Estimated by a model fitted to DFT

KAlF<sub>4</sub>(102) covered by HfO<sub>2</sub>(011) (Pbca) by ML-r2SCAN+rVV10 → work of separation 0.82 J/m²
Ti<sub>3</sub>AlC<sub>2</sub>(0001) covered by Ni<sub>2</sub>Ge(100) by ML-r2SCAN+rVV10 → work of separation 4.14 J/m²
CuAu(101) on MgWO4(−111) (wolframite structure) by ML-r2SCAN+rVV10 (remark: this method failed a lab check: a work of adhesion's change between two substrates) → work of separation 0.6 J/m²
Bi<sub>2</sub>MgO<sub>6</sub>(110) covered by CsCl(110) by ML-r2SCAN+rVV10 → work of separation 0.6 J/m²